Estimates for ideal, clean interfaces

We ran ML-estimated r²SCAN+rVV10 on R-3m MgB9N(0001) on P-4m2 Ga2AsP(100) [zincblende (110)] and found that its separation work is 1.56 J/m².
We ran ML-estimated r²SCAN+rVV10 on Pm-3m Ni3Si(111) on Im-3m Li(110) and found that its separation work is 2.24 J/m².
We ran ML-estimated r²SCAN+rVV10 on a CoPt(101)/TbHg(111) stack and found that its separation work is 3.37 J/m².
We ran ML-estimated r²SCAN+rVV10 on an YGe(010)/Ti6Ge5(011) stack and found that its separation work is 2.27 J/m².
We ran ML-estimated r²SCAN+rVV10 on a RbHoSe2(10-11)/cubic GeTe(100) stack and found that its separation work is 0.43 J/m².
When a BAs(110)/K2SnCl6(110) stack is calculated with ML-estimated r²SCAN+rVV10, the separation work is 0.46 J/m².
When an YGe(010)/VIr3(100) stack is calculated with ML-estimated r²SCAN+rVV10, the separation work is 4.03 J/m².
We ran ML-estimated r²SCAN+rVV10 on a ScNbO4(11-1)/SrTe(100) stack and found that its separation work is 0.7 J/m².
When I41/amd Sn(110) on Pnma ZrPtGe(100) is calculated with ML-estimated r²SCAN+rVV10, the separation work is 2.6 J/m².
We ran ML-estimated r²SCAN+rVV10 on P41212 Ti5Si4(001) on Pm-3n V3Sn(100) and found that its separation work is 4.41 J/m².
We ran ML-estimated r²SCAN+rVV10 on an In(001)/LaRh(001) stack and found that its separation work is 2.07 J/m².
We ran ML-estimated r²SCAN+rVV10 on C2/m Ni3Sn4(100) on P63/mmc GaS(0001) (remark: this method failed a lab check: work of separation) and found that its separation work is 0.97 J/m².
We ran ML-estimated r²SCAN+rVV10 on Pbam Y4C5(010) on Fm-3m BaF2(111) (remark: this method failed a lab check: work of separation) and found that its separation work is 1.05 J/m².
When a Nb4O5(100)/Nd(0001) stack is calculated with ML-estimated r²SCAN+rVV10, the separation work is 2.99 J/m².
We ran ML-estimated r²SCAN+rVV10 on I4/mmm Y2BiO2(101) on Cmcm TiSi2(010) and found that its separation work is 1.57 J/m².
When a NbB(001)/HoTe(100) stack is calculated with ML-estimated r²SCAN+rVV10, the separation work is 2.27 J/m².